Formula	Theory	Remark	Formation energy per atom (E_form) [eV atom⁻¹]
amorphous Hf51Zr24Al19Si6 oxide	ML-r2SCAN+rVV10	a learned potential made the glass	-3.58
amorphous Fe67Al22Co11	ML-r2SCAN	a learned potential made the glass	-0.03
amorphous Ga33Te55S12	ML-r2SCAN+rVV10	a learned potential made the glass	-0.28
amorphous 82TeO2–18ZnO (mol%)	ML-r2SCAN+rVV10	a learned potential made the glass	-1.16